* Ba2Cu6La [P6/mmm]: ML-r2SCAN daylight through a 10 nm film 41.4 %
* Ni2Pt [Cmcm]: ML-r2SCAN daylight through a 10 nm film 17.8 %